Cu₅Pd₅Si₂ in F-43m | ML-r2SCAN | vibrational free energy (100 K) 27.0 meV/atom
Bi6IrO12 in P-1 | ML-r2SCAN | vibrational free energy (100 K) 46.2 meV/atom
As₃OTe in P1 | ML-r²SCAN+rVV10 | vibrational free energy (100 K) 30.4 meV/atom
Mg3CdO4 in Pm-3m | ML-r2SCAN | vibrational free energy (100 K) 60.4 meV/atom
CrHCl in P4/nmm | ML-r2SCAN | vibrational free energy (100 K) 89.5 meV/atom
BiCl₁₂Cs₂Rb₃Si in P-1 | ML-r²SCAN+rVV10 | vibrational free energy (100 K) 17.3 meV/atom
CoGd₃O in Pm-3m | ML-r2SCAN | vibrational free energy (100 K) 21.3 meV/atom
Cl₆K₄Pb in R-3c | ML-r²SCAN+rVV10 | vibrational free energy (100 K) 12.9 meV/atom
MnO₈Te₂Tl in P-1 | ML-r2SCAN | vibrational free energy (100 K) 64.5 meV/atom
B₈Ba₅Zn₆Zr₁₀ in Cmcm | ML-r2SCAN | vibrational free energy (100 K) 38.2 meV/atom
Al₃B₆Ir₂₀ in R3m | ML-r2SCAN | vibrational free energy (100 K) 37.6 meV/atom
CrPt₅Zr₄ in I4/mmm | ML-r2SCAN | vibrational free energy (100 K) 18.3 meV/atom
AlCNb₂ in P-1 | ML-r2SCAN | vibrational free energy (100 K) 57.8 meV/atom
Cs3VO3Se in P21/m | ML-r²SCAN+rVV10 | vibrational free energy (100 K) 33.8 meV/atom
Bi₂Li₂Mo₂O₁₃W in P4/nmm | ML-r2SCAN | vibrational free energy (100 K) 64.3 meV/atom
F₃KOV in Pbam | ML-r²SCAN+U | vibrational free energy (100 K) 51.6 meV/atom
Li₃O₄Sc in P2₁2₁2₁ | ML-r²SCAN+U | vibrational free energy (100 K) 72.0 meV/atom
AuInS₂ in R-3m | ML-r2SCAN | vibrational free energy (100 K) 26.9 meV/atom
Cd₂Cl₂₃Hg₅RbZn₅ in P-4 | ML-r²SCAN+rVV10 | vibrational free energy (100 K) 17.9 meV/atom
calcium indium oxide (CaIn₂O₄) in Fd-3m | ML-r²SCAN+U | vibrational free energy (100 K) 57.1 meV/atom
europium monosulfide (EuS) in Fm-3m | ML-r²SCAN+rVV10 | vibrational free energy (100 K) 23.7 meV/atom
Er₃Ge₂K₃S₆Se₃ in P2₁ | ML-r²SCAN+rVV10 | vibrational free energy (100 K) 25.4 meV/atom
Ca₂Na₃O₆Pt in C2/m | ML-r2SCAN | vibrational free energy (100 K) 54.5 meV/atom
CaF2C6 in Fmm2 | ML-r2SCAN | vibrational free energy (100 K) 123.0 meV/atom